Ac₂Ti₂O₇ (No. 227) by ML-r2SCAN meta-GGA -> conduction-band effective mass 1.46 mₑ
Sc₂(TeO₃)₃ (No. 14) by ML-HSEsol -> estimated E_gap 4.78 eV
indium tin gallium oxide glass (Sn/(In+Sn+Ga) = 0.26, Ga/(In+Sn+Ga) = 0.14) by ML-r2SCAN meta-GGA (remark: a learned potential made the glass) -> low-frequency dielectric constant 15.3
Mg₃Sc₆Se₈S₄ (No. 140), pair of Sc_Mg and Mg_Sc antisite defects, charge: 0 by ML-r2SCAN+rVV10 -> formation energy of a close antisite pair 0.79 eV
RhGaTe₂ (No. 164) by ML-r2SCAN+rVV10 -> bulk elastic modulus 58 GPa
interface between Nb (110) and antifluorite-structured Na₂O (110) by ML-r2SCAN+rVV10 with HSE06 band edges -> Schottky barrier to the conduction band -0.02 eV
Ra₂MgO₃ (No. 15), (001) surface, from the bulk band edges by ML-HSE06 hybrid DFT -> ionization potential 5.01 eV
β-In₀.₂₅Ga₁.₇₅O₃/β-Al₁.₅Ga₀.₅O₃ heterojunction (substrate: β-AlIn₀.₂₅Ga₀.₇₅O₃(010)) by an ML model of a dielectric-dependent hybrid + spin-orbit coupling (remark: this method failed a lab check) -> conduction band offset of the second layer with respect to the first layer 1.76 eV
Tl (0001)–monolayer ZrSe₂ interface by ML-r2SCAN+rVV10 -> work of adhesion W_adh for rigid separation 0.62 J/m2
Au (100)–monolayer BiOBr interface by ML-r2SCAN+rVV10 with HSE06 band edges (remark: this method failed a lab check) -> Schottky barrier to the conduction band -0.20 eV
LaScO3/CaSn0.75Ge0.25O3 on Ba0.5Sr0.5TiO3(001) by an ML model of a dielectric-dependent hybrid + spin-orbit coupling (remark: this method failed a lab check) -> valence band offset of the first layer with respect to the second layer 0.69 eV
Ca6Tb3V3Hg2O24 (I41/amd) by ML-r2SCAN, quasi-harmonic to first order -> r²SCAN orientation-averaged coefficient of linear thermal expansion at 300 K 8.1 ×10⁻⁶ K⁻¹